# Neural-network predictions for possibly hypothetical materials

Crystal, Space group, Functional, Longitudinal sound speed [km/s]
Be6VSi2Ni9, No. 156, ML-r²SCAN, 7.2